{"formula": "Li2AlF5", "sg": "#123", "xc": "ML-r2SCAN", "elastic constant (C44) [GPa]": 36.3}
{"formula": "KSn4Ni6O15", "sg": "#229", "xc": "ML-r2SCAN+U", "mean sound speed [km/s]": 3.80}
{"formula": "HgTi3S6", "sg": "#148", "xc": "ML-r2SCAN", "interband ε2 (1.25 eV)": 11.7}
{"formula": "Co3ZrO5", "sg": "P63mc", "xc": "ML-r2SCAN shifted to the HSE06 gap", "refractive index at 589 nm": 2.14}
{"formula": "Cd2RuTiO6", "sg": "#87", "xc": "ML-r2SCAN", "lead of parallel spins over the best other order [meV per magnetic atom]": -1}
{"formula": "BaAl", "sg": "#194", "xc": "ML-r2SCAN+rVV10", "interband ε2 (0.5 eV)": 29.6}
{"formula": "Zr2Hf3Rh", "sg": "#166", "xc": "ML-r2SCAN", "colour CIELAB (L*)": 80.2}
{"formula": "B2AsP", "sg": "#115", "xc": "ML-r2SCAN+rVV10 and r2SCAN", "largest shear thickness coupling k2 [%]": 0.2}